Machine-learning estimates, not calculations

formula & symmetry & system & method & remark & trap level E$_{t}$ − E$_{v}$ (2−/0) [eV] \\
\hline
alpha-Al$_{2}$O$_{3}$ & R$\bar{3}$c & $\mathrm{Si_{Al}}$-$\mathrm{Be_{Al}}$ & estimated HSE06 hybrid DFT & shallow levels aren't counted & 7.36 \\